Estimated by a model fitted to DFT

ML-r2SCAN+rVV10 predicts that B13C2(0001) (R-3m) grown on Al(100) (Fm-3m) has a work of separation of 3.11 J/m². ML-r2SCAN+rVV10 gives CaCN2(01-12) (R-3m) grown on Sm2O2S(0001) (P-3m1) a work of separation of 0.81 J/m². ML-r2SCAN+rVV10 gives Mo(110) (Im-3m) grown on RuB2(100) (Pmmn) a work of separation of 4.99 J/m². ML-r2SCAN+rVV10 predicts that Ca4Sb2O(001) (I4/mmm) grown on Ca3SnO(100) (Pm-3m) has a work of separation of 0.9 J/m². ML-r2SCAN+rVV10 predicts that LuIr2(111) (Fd-3m) grown on Ta3B2(111) (P4/mbm) has a work of separation of 5.4 J/m². ML-r2SCAN+rVV10 predicts that IrGe(101) (Pnma) grown on Ca2Ge(001) (Pnma) (remark: this method failed a lab check: work of separation) has a work of separation of 2.19 J/m². ML-r2SCAN+rVV10 gives VH2(110) (Fm-3m) grown on Na(110) (Im-3m) a work of separation of 0.87 J/m². ML-r2SCAN+rVV10 predicts that SrNiF6(11-20) (R-3m) grown on SrS(100) (Fm-3m) has a work of separation of 1.06 J/m². ML-r2SCAN+rVV10 gives Co2MnSi(110) (Fm-3m) grown on Ca2AsI(10-11) (R-3m) (remark: this method failed a lab check: work of separation) a work of separation of 0.92 J/m². ML-r2SCAN+rVV10 predicts that P63/mmc Ti(10-11) on Pnma Cr3C2(100) has a work of separation of 5.68 J/m². ML-r2SCAN+rVV10 gives HfSi2(021) (Cmcm) grown on ThGe(100) (Fm-3m) a work of separation of 1.83 J/m². ML-r2SCAN+rVV10 gives NbRu(101) (P4/mmm) grown on NbN(10-12) (P-6m2) a work of separation of 4.14 J/m². ML-r2SCAN+rVV10 gives R-3m LiPb(10-11) on Pnma NaMgF3(101) (remark: this method failed a lab check: work of separation) a work of separation of 0.75 J/m². ML-r2SCAN+rVV10 gives Fm-3m YP(100) on P6/mmm YSi2(10-10) a work of separation of 1.04 J/m². ML-r2SCAN+rVV10 gives P63/mmc Sr(0001) on P2/c LuTaO4(010) (remark: this method failed a lab check: work of separation) a work of separation of 0.95 J/m². ML-r2SCAN+rVV10 gives K(111) (Im-3m) grown on AlP(111)A (F-43m) (remark: this method failed a lab check: work of separation) a work of separation of 0.82 J/m². ML-r2SCAN+rVV10 gives Ta2N(10-10) (P-31m) grown on ScTaO4(010) (P2/c) (remark: this method failed a lab check: work of separation) a work of separation of 2.41 J/m². ML-r2SCAN+rVV10 gives Fd-3m Ge(100) on Fd-3m Si(110) a work of separation of 2.06 J/m². ML-r2SCAN+rVV10 gives TaN(10-11) (P-6m2) grown on MgO(100) (Fm-3m) (remark: this method failed a lab check: work of separation) a work of separation of 1.01 J/m². ML-r2SCAN+rVV10 gives PbTiO3(100) (P4mm) grown on Ba2TiO4(001) (P2_1/c) a work of separation of 1.42 J/m². ML-r2SCAN+rVV10 gives Nb4AlC3(0001) (P6_3/mmc) grown on TaIr3(100) (Pm-3m) a work of separation of 6.23 J/m². ML-r2SCAN+rVV10 predicts that BaZnO2(01-12) (P3_121) grown on NaBr(100) (Fm-3m) has a work of separation of 0.7 J/m². ML-r2SCAN+rVV10 predicts that Ca(111) on B-terminated aluminium diboride-type ZrB2(0001) (remark: this method has passed no lab check, and failed one on pairs that react) has a work of separation of 3.89 J/m². ML-r2SCAN+rVV10 gives YSi2(101) (I4_1/amd) grown on BaMg2Sb2(10-11) (P-3m1) (remark: this method failed a lab check: work of separation) a work of separation of 0.97 J/m².